Estimates from a network trained on simulations for real and hypothetical materials (not first-principles results).

With ML-r2SCAN and r2SCAN+rVV10, we obtain for triclinic SbSe2 [P1] an electronic dielectric constant of 12.8.